Surrogate-model predictions

diamond cubic Si (Fd-3m), first-neighbour pair formed by a single Na interstitial and a single Mg atom replacing Si | estimated HSE06 (remark: shallow levels aren't counted) | ε(0/-1) above the valence band maximum 0.26 eV
α-BeO, In_Be-Zn_Be pair | ML-estimated HSE06 (remark: shallow levels aren't counted) | energy of the +2/+1 transition above the valence band top 0.68 eV
rutile GeO2, La on Ge's site next to Sn on Ge's site | surrogate HSE06 | fixed-charge binding energy (q = +1) 0.11 eV
2H-MoS2 (P63/mmc), O_S-Fe_i complex | ML-predicted HSE06 | binding energy at E_F = mid-gap 0.13 eV
m-ZrO2, In at a Zr site beside C in place of one O atom | ML-estimated HSE06 (remark: shallow levels aren't counted) | distance of the +2/+1 level below the conduction band 2.03 eV
cubic GaAs, interstitial As directly beside a single Re atom replacing Ga | ML-predicted HSE06 (remark: shallow levels aren't counted) | 0/-1 thermodynamic level (from VBM) 1 eV
monoclinic HfO2, Sc_Hf-Si_Hf complex | surrogate HSE06 (remark: shallow levels aren't counted) | ε(0/-1) referenced to the valence band edge 0.98 eV
rock-salt MgO, F_O-P_Mg pair | estimated HSE06 | neutral binding energy 2.53 eV